At the ML-r2SCAN shifted to the HSE06 gap level, NH4CdF3 in R3 shows a real part of the complex refractive index at 589 nm of 1.5.
According to ML-r2SCAN+rVV10 shifted to the HSE06 gap, Ca2Zn3CoTe3O3 in Pc has a real part of the complex refractive index at 589 nm of 2.6.
According to ML-r2SCAN+U shifted to the HSE06 gap, Th3SO7 in Cmcm has a real part of the complex refractive index at 589 nm of 2.1.
At the ML-r2SCAN shifted to the HSE06 gap level, ZnAg2O4 in I41/a shows a real part of the complex refractive index at 589 nm of 3.5.
According to ML-r2SCAN+U shifted to the HSE06 gap, Th4MnGeW2O16 in I4/m has a real part of the complex refractive index at 589 nm of 2.3.
At the ML-r2SCAN+rVV10 shifted to the HSE06 gap level, C12H12Cl2O2Se2 in P-1 shows a real part of the complex refractive index at 589 nm of 2.0.
At the ML-r2SCAN+U shifted to the HSE06 gap level, SiAs4O12 in P-1 shows a real part of the complex refractive index at 589 nm of 1.8.
At the ML model of an independent-particle absorption spectrum (r2SCAN, shifted to HSE06's gap) level, BaY2S4 (barium yttrium sulfide) in I-42d shows a real part of the complex refractive index at 589 nm of 2.7.
According to ML-r2SCAN+rVV10 shifted to the HSE06 gap, Ca2CdI6 (calcium cadmium iodide) in P-31m has a real part of the complex refractive index at 589 nm of 2.1.
At the ML-r2SCAN+rVV10 shifted to the HSE06 gap level, K2Rb4Ga3Ag3Cl12 in P1 shows a real part of the complex refractive index at 589 nm of 1.8.
According to ML-r2SCAN+rVV10 shifted to the HSE06 gap, KNiInBr6 in P312 has a real part of the complex refractive index at 589 nm of 1.9.
At the ML-r2SCAN+U+rVV10 shifted to the HSE06 gap level, FeZrBr6 (iron zirconium bromide) in C2/c shows a real part of the complex refractive index at 589 nm of 2.2.